Throughout this document, values are a machine-learned model's estimates of what the named functional would produce, not calculations or measurements. Some random noise has been added.

Entry for Zn at a site normally held by Al and one Pd atom in an interstitial position in adjacent positions in the θ-Al2O3 lattice (remark: all defects neutral): ML-predicted HSE06 binding energy = about 5.4 eV.
The short answer is that the ML-predicted HSE06 pair binding energy (neutral charge states, negative if unbound) for the 1NN complex of the Co interstitial with substitutional As on the N site in AlN (P63mc) is 1.1 eV.
Density functional theory with ML-predicted HSE06 puts the pair dissociation energy (energy needed to split the neutral pair into isolated neutral defects) for the nearest-neighbour pair of interstitial Ni and C at a site normally held by Zn in zinc-blende ZnTe at 2.4 eV.
For a defect pair in SiC (P63mc) with interstitial Cu next to an extra Mo atom between lattice sites, ML-predicted HSE06 gives the pair stabilization energy (energy saved by combining two neutral defects into a neutral complex) as 1.2 eV.
